The following values are all machine-learning estimates of the named functional's results, rather than calculations or measurements. Some random noise has been added.

Q: What is the ML-HSE06 neutral binding energy (referenced to the two isolated neutral defects, positive if pairing is favoured) for a single Li interstitial with S at a site normally held by O as its nearest neighbour in wurtzite BeO? A: 0.35 eV.
Based on ML-HSE06, the neutral complex binding energy for the first-neighbour pair formed by the C-on-Ga substitution and the Se_As substitutional defect in zinc-blende GaAs is estimated at 0.4 eV.
At the ML-HSE06 level, the pair stabilization energy (energy saved by combining two neutral defects into a neutral complex) for the C_Sb substitutional defect immediately neighbouring Bi on the Ga sublattice in GaSb is 1.2 eV.
[ML-HSE06] The neutral-pair binding energy (positive when the pair is more stable than its separate neutral parts) for Na at an interstitial site and the Al interstitial in adjacent positions in the Sc2O3 lattice is -0.7 eV.
The ML-HSE06 prediction for the pair stabilization energy (energy saved by combining two neutral defects into a neutral complex) of In2O3 with Ta at a site normally held by In sitting right next to an interstitial N atom is 2.2 eV.
The pair dissociation energy (energy needed to split the neutral pair into isolated neutral defects) that ML-HSE06 assigns to Bi on the O sublattice with H substituting for O as its nearest neighbour in La2O3 is about 0.64 eV.
ML-HSE06 | the Cr interstitial next to the Al_i defect in zinc-blende GaP (remark: all defects neutral) | pairwise binding energy | 0.8 eV
